Rough figures, taken from calculations and perturbed at random.

The approximate r2SCAN (Ansatz, on a learned potential's structure, mesh ang: 32) data give the grain boundary segregation energy per defect for the iridium Σ5(210) boundary with an interstitial phosphorus impurity at site #1 as -2.59 eV.
Based on approximate r2SCAN (Ansatz, on a learned potential's structure, coarse mesh), the grain boundary segregation energy per defect for the Mo Σ11(332) GB with O substituted at its most open site and S at its most compressed site is estimated at -1.5 eV.
With the approximate DFT (r2SCAN) functional, the grain boundary segregation energy per defect for the C-doped Rh Σ11(113) GB (tight substitutional site) works out to about 0.89 eV.
This section concerns a (10-13) grain boundary in ruthenium with carbon filling interstice 1 and sulfur replacing the host atom at the open site, whose grain boundary segregation energy per defect in approximate r2SCAN (VASP, on a learned potential's structure, cutoff ev: 450, mesh ang: 32, semicore: True) is -1.0 eV.
